Predictions of a model fitted to DFT for real and hypothetical materials:

| Compound | Symmetry | System | Theory | Heat of solution from its element [eV] |
|---|---|---|---|---|
| tetragonal Sn (tin) | I4₁/amd | dilute limit of Mn doping | ML-r2SCAN | 0.5 |